Predictions of a model fitted to DFT (not simulated directly).

ML-r²SCAN, quasi-harmonic to first order run on TiO3C8 (space group P21/m) finished: mean linear thermal expansion at 300 K by r2SCAN = 7.8 10⁻⁶/K
ML-r²SCAN, quasi-harmonic to first order run on Np6MgCaN8 (space group No. 164) finished: mean linear thermal expansion at 300 K by r2SCAN = 9.2 10⁻⁶/K
ML-r²SCAN, quasi-harmonic to first order run on InMg2La8 (space group No. 12) finished: mean linear thermal expansion at 300 K by r2SCAN = 13.3 10⁻⁶/K
ML-r²SCAN, quasi-harmonic to first order run on YAsO4 (space group I41/amd) finished: mean linear thermal expansion at 300 K by r2SCAN = 3.7 10⁻⁶/K
ML-r²SCAN, quasi-harmonic to first order run on Na3K3Fe2F12 (space group Ia-3d) finished: mean linear thermal expansion at 300 K by r2SCAN = 30.4 10⁻⁶/K
ML-r²SCAN, quasi-harmonic to first order run on Cu5O4Cl (space group No. 119) finished: mean linear thermal expansion at 300 K by r2SCAN = 6.9 10⁻⁶/K
ML-r²SCAN, quasi-harmonic to first order run on KBaHfTaO6 (space group F-43m) finished: mean linear thermal expansion at 300 K by r2SCAN = 6.9 10⁻⁶/K
ML-r2SCAN run on Sr4Zn2TeMoO12 (space group No. 8) finished: mean linear thermal expansion at 300 K = 11.6 ppm/K
ML-r²SCAN, quasi-harmonic to first order run on BiYLi (space group No. 11) finished: mean linear thermal expansion at 300 K by r2SCAN = 16.6 10⁻⁶/K
ML-r²SCAN, quasi-harmonic to first order run on Ni2CrV (space group No. 166) finished: mean linear thermal expansion at 300 K by r2SCAN = 10.6 10⁻⁶/K
ML-r²SCAN, quasi-harmonic to first order run on Mo2Tm2C3 (space group No. 12) finished: mean linear thermal expansion at 300 K by r2SCAN = 5.7 10⁻⁶/K
ML-r²SCAN+rVV10, quasi-harmonic to first order run on In7Te10 (space group No. 155) finished: mean linear thermal expansion at 300 K by r2SCAN = 8.4 10⁻⁶/K
ML-r2SCAN run on Y8CSe2N (space group No. 31) finished: mean linear thermal expansion at 300 K = 10.0 ppm/K
ML-r2SCAN run on Ga3In (space group No. 136) finished: mean linear thermal expansion at 300 K = 21.8 ppm/K
ML-r²SCAN, quasi-harmonic to first order run on YLaLi2Se4 (space group No. 10) finished: mean linear thermal expansion at 300 K by r2SCAN = 21.4 10⁻⁶/K
ML-r2SCAN run on TeSeO (space group No. 166) finished: mean linear thermal expansion at 300 K = 22.9 ppm/K